Machine-learning estimates, not calculations

hexagonal Sr(10-11) on top of hexagonal PtSn(10-10)
functional: surrogate r2SCAN+rVV10
ideal work of separation (W_sep): 1.99 J m⁻²

P63/mmc PtSb(10-11) on Im-3m Fe(100)
functional: surrogate r2SCAN+rVV10
ideal work of separation (W_sep): 2.98 J m⁻²

Fm-3m Au(110) on P4/nmm Bi2OS2(001)
functional: surrogate r2SCAN+rVV10
remark: this method failed a lab check: work of separation
ideal work of separation (W_sep): 0.9 J m⁻²

orthorhombic TaNi3(001) on top of trigonal CaIr2P2(0001)
functional: surrogate r2SCAN+rVV10
remark: this method failed a lab check: work of separation
ideal work of separation (W_sep): 3.24 J m⁻²

Fm-3m Cu(110) on Fm-3m Ir(110)
functional: surrogate r2SCAN+rVV10
ideal work of separation (W_sep): 4.26 J m⁻²

P4/nmm HfSiS(001) on P63/mmc Mg(0001)
functional: surrogate r2SCAN+rVV10
ideal work of separation (W_sep): 0.59 J m⁻²

I4/mmm NbPd3(101) on I41/amd Mo2N(100)
functional: surrogate r2SCAN+rVV10
ideal work of separation (W_sep): 4.09 J m⁻²

Y(0001)/ScN(001) (rock salt type) interface
functional: surrogate r2SCAN+rVV10
remark: this method failed its lab check
separation work: 1.72 J m⁻²

hexagonal MoC(11-20) on top of trigonal Ti2O(10-10)
functional: surrogate r2SCAN+rVV10
ideal work of separation (W_sep): 5.81 J m⁻²

Cd(0001)/TiSi2(010) (C54 structure) interface
functional: surrogate r2SCAN+rVV10
remark: this method has passed no lab check, and failed one on pairs that react
separation work: 1.4 J m⁻²

rhombohedral Ni3C(10-14) on top of cubic SnTe(100)
functional: surrogate r2SCAN+rVV10
remark: this method failed a lab check: work of separation
ideal work of separation (W_sep): 2.46 J m⁻²

Pm-3m CuAu3(111) on Pn-3m SiC2N4(111)
functional: surrogate r2SCAN+rVV10
remark: this method failed a lab check: work of separation
ideal work of separation (W_sep): 0.81 J m⁻²

orthorhombic Ca2Si(100) on top of rhombohedral KErTe2(10-14)
functional: surrogate r2SCAN+rVV10
ideal work of separation (W_sep): 0.87 J m⁻²

P63/mmc V2AlC(10-10) on Pm-3m MgPd(110)
functional: surrogate r2SCAN+rVV10
ideal work of separation (W_sep): 1.78 J m⁻²

monoclinic Ta2Te3(20-1) on top of cubic Nb3Au(110)
functional: surrogate r2SCAN+rVV10
ideal work of separation (W_sep): 1.72 J m⁻²

tetragonal ZrH2(101) on top of cubic Pt(110)
functional: surrogate r2SCAN+rVV10
ideal work of separation (W_sep): 4.18 J m⁻²

Fd-3m HfW2(111) on Im-3m Ra(110)
functional: surrogate r2SCAN+rVV10
ideal work of separation (W_sep): 2.03 J m⁻²

cubic Au(110) on top of tetragonal In(001)
functional: surrogate r2SCAN+rVV10
ideal work of separation (W_sep): 2.15 J m⁻²

Pm-3m Cu3Au(111) on P-4m2 InGaSb2(100) [zincblende (110)]
functional: surrogate r2SCAN+rVV10
remark: this method failed a lab check: work of separation
ideal work of separation (W_sep): 1.37 J m⁻²

cubic ScAs(100) on top of cubic TaN(100)
functional: surrogate r2SCAN+rVV10
ideal work of separation (W_sep): 1.52 J m⁻²

orthorhombic Nb2C(100) on top of tetragonal MnPt(101)
functional: surrogate r2SCAN+rVV10
ideal work of separation (W_sep): 3.13 J m⁻²

cubic TiN(100) on top of tetragonal Ni2B(110)
functional: surrogate r2SCAN+rVV10
ideal work of separation (W_sep): 2.65 J m⁻²

hexagonal Ru(10-11) on top of orthorhombic Fe3Al2Si4(001)
functional: surrogate r2SCAN+rVV10
ideal work of separation (W_sep): 5.21 J m⁻²

orthorhombic YGe3(021) on top of rhombohedral Y2C(0001)
functional: surrogate r2SCAN+rVV10
ideal work of separation (W_sep): 2.46 J m⁻²